Machine-learning estimates, not calculations

Task: estimate the ML-predicted r2SCAN+rVV10 result for a tetragonal BaHfN2 (001)/cubic KBr (100) stack.
Answer: interface separation energy 0.32 J/m²

Q: What does ML-predicted r2SCAN+rVV10 give for a monoclinic Cu6Sn5 (001)/orthorhombic InI (001) stack (remark: this method failed a lab check: work of separation)?
A: The interface separation energy is 0.69 J/m².

Task: estimate the ML-predicted r2SCAN+rVV10 result for a tetragonal TiAl (001)/tetragonal CuAlSe2 (103) stack (remark: this method failed a lab check: work of separation).
Answer: interface separation energy 2.84 J/m²

Q: What does ML-predicted r2SCAN+rVV10 give for a cubic TiTc (111)/cubic Si (100) stack (remark: this method failed a lab check: work of separation)?
A: The interface separation energy is 4.89 J/m².

Task: estimate the ML-predicted r2SCAN+rVV10 result for Pm-3m HoTl(110) on P63/mmc MgMoN2(0001) (remark: this method failed a lab check: work of separation).
Answer: interface separation energy 2.5 J/m²

Task: estimate the ML-predicted r2SCAN+rVV10 result for a cubic Na (100)/cubic YbPd (111) stack.
Answer: interface separation energy 1.17 J/m²

Q: What does ML-predicted r2SCAN+rVV10 give for a tetragonal Ba2Nb5O9 (001)/monoclinic Ba2ZnO3 (001) stack (remark: this method failed a lab check: work of separation)?
A: The interface separation energy is 1.47 J/m².

Q: What does ML-predicted r2SCAN+rVV10 give for an orthorhombic Zr2Se (100)/cubic LaNi2 (110) stack?
A: The interface separation energy is 2.16 J/m².

Q: What does ML-predicted r2SCAN+rVV10 give for Pt3Sn(111) on Si-ended W5Si3(110) (W5Si3 structure) (remark: this method has passed no lab check, and failed one on pairs that react)?
A: The work of interfacial separation per unit area is 2.91 J/m².

Task: estimate the ML-predicted r2SCAN+rVV10 result for a tetragonal Ba2ZrO4 (001)/cubic CdO (100) stack.
Answer: interface separation energy 0.79 J/m²

Task: estimate the ML-predicted r2SCAN+rVV10 result for a W (111) [Im-3m]/cubic BaS (100) stack (remark: this method failed a lab check: work of separation).
Answer: interface separation energy 1.27 J/m²

Q: What does ML-predicted r2SCAN+rVV10 give for a tetragonal TiGa3 (101)/cubic Rh (111) stack?
A: The interface separation energy is 4.37 J/m².

Task: estimate the ML-predicted r2SCAN+rVV10 result for a hexagonal RhTe (10-10)/cubic GeTe (100) stack (remark: this method failed a lab check: work of separation).
Answer: interface separation energy 0.35 J/m²

Q: What does ML-predicted r2SCAN+rVV10 give for a hexagonal Zr5Si3 (10-10)/hexagonal Be (10-11) stack?
A: The interface separation energy is 3.33 J/m².

Task: estimate the ML-predicted r2SCAN+rVV10 result for Fm-3m La(110) on P-3m1 HfS2(0001) (remark: this method failed a lab check: work of separation).
Answer: interface separation energy 1.79 J/m²

Q: What does ML-predicted r2SCAN+rVV10 give for an orthorhombic Ba3GeO (010)/cubic Cu3TaS4 (100) stack?
A: The interface separation energy is 1.54 J/m².

Task: estimate the ML-predicted r2SCAN+rVV10 result for a cubic Cs2PbCl6 (100)/cubic ZnS (110) stack.
Answer: interface separation energy 0.18 J/m²

Task: estimate the ML-predicted r2SCAN+rVV10 result for a monoclinic Pt5Se4 (001)/hexagonal Zr5Ge3 (10-10) stack.
Answer: interface separation energy 3.23 J/m²

Q: What does ML-predicted r2SCAN+rVV10 give for a cubic NbRuSb (110)/orthorhombic OsSb2 (010) stack?
A: The interface separation energy is 2.14 J/m².

Task: estimate the ML-predicted r2SCAN+rVV10 result for P4/mmm Ba2Nb5O9(001) on I4/mmm In(110).
Answer: interface separation energy 0.9 J/m²

Task: estimate the ML-predicted r2SCAN+rVV10 result for a cubic Ta3Al2C (100)/tetragonal K2PtCl4 (001) stack (remark: this method failed a lab check: work of separation).
Answer: interface separation energy 1.8 J/m²

Task: estimate the ML-predicted r2SCAN+rVV10 result for a hexagonal TaGe2 (10-11)/hexagonal Os (0001) stack.
Answer: interface separation energy 3.94 J/m²

Task: estimate the ML-predicted r2SCAN+rVV10 result for a hexagonal LiPd (0001)/hexagonal GaN (0001)A stack (remark: this method failed a lab check: work of separation).
Answer: interface separation energy 3.5 J/m²

Task: estimate the ML-predicted r2SCAN+rVV10 result for a tetragonal In (110)/monoclinic SrBi2O4 (100) stack (remark: this method failed a lab check: work of separation).
Answer: interface separation energy 0.33 J/m²

Task: estimate the ML-predicted r2SCAN+rVV10 result for a monoclinic TaAs2 (20-1)/cubic Ir2P (111) stack.
Answer: interface separation energy 2.7 J/m²

Task: estimate the ML-predicted r2SCAN+rVV10 result for a cubic SrMg (111)/rhombohedral CuInO2 (01-12) stack (remark: this method failed a lab check: work of separation).
Answer: interface separation energy 1.6 J/m²

Q: What does ML-predicted r2SCAN+rVV10 give for I4/mmm NbPd3(112) on P63/mmc Ti2AlN(10-10)?
A: The interface separation energy is 2.39 J/m².

Task: estimate the ML-predicted r2SCAN+rVV10 result for P63/mmc NiAs(10-11) on P-6m2 MoP(10-10).
Answer: interface separation energy 2.32 J/m²

Q: What does ML-predicted r2SCAN+rVV10 give for a W (111) [Pm-3n]/trigonal CaZn2As2 (0001) stack (remark: this method failed a lab check: work of separation)?
A: The interface separation energy is 3.21 J/m².

Task: estimate the ML-predicted r2SCAN+rVV10 result for a cubic ZnS (110)/tetragonal ZrSiO4 (100) stack.
Answer: interface separation energy 0.34 J/m²

Task: estimate the ML-predicted r2SCAN+rVV10 result for a hexagonal NbAu2 (10-10)/cubic Au (100) stack.
Answer: interface separation energy 3.91 J/m²

Q: What does ML-predicted r2SCAN+rVV10 give for a monoclinic ScAl3N4 (010) [wurtzite (11-20)]/trigonal Ba5Nb4O15 (0001) stack?
A: The interface separation energy is 1.02 J/m².